Neural-network predictions for materials that may not exist (not first-principles results):

ML-r²SCAN and r²SCAN+rVV10 run on Cd3Ga3AgHg2S10 (Fdd2) finished: ε_inf = 6.21
ML-DFT-r2SCAN run on IrSb₂ (P2₁/c) finished: ε_inf = 21.4